All results below come from a machine-learned surrogate that estimates what the named method would give; none is a calculation or measurement. Some random noise has been added.

Our ML-r2SCAN estimate of the minimum segregation energy (interface minus semiconductor interior, at the most favourable site) for one Mn atom in an interstitial position placed at the Ni2In3 (relaxed from COD 1538148)-on-Si(001) interface (remark: an idealized interface) is -1.6 eV.
The ML-r2SCAN+rVV10 result for the relaxed film-substrate work of separation of B-ended TiB2(0001) (aluminium diboride structure) covered first with H at an areal density of 14.4 nm^-2 and then with Ag(111) (remark: this method has passed no lab check, and failed one on pairs that react) is 0.7 J/m2.
The bulk-to-interface transfer energy (dopant energy at the best interface site minus that in the semiconductor) that ML-r2SCAN assigns to the HfMo2/Si(001) interface with a single P atom replacing Si (remark: an idealized interface) is about -1.4 eV.
Result for the C interstitial at the boundary between Si(110) and a film of Ca5Ge3 (relaxed from COD 1525750) (remark: an idealized interface), ML-r2SCAN level, segregation energy: -1.74 eV.
For a system consisting of the first-neighbour pair formed by an extra W atom between lattice sites and a single As atom replacing Ti in TiO2 (P42/mnm), the ML-HSE06 defect-pair binding energy (all species neutral, positive for attraction) is 1.16 eV.
The ML-r2SCAN result for the minimum segregation energy (interface minus semiconductor interior, at the most favourable site) of a single Ni interstitial at the interface of V5Si3 on SiGe(001) (remark: an idealized interface) is -2.16 eV.
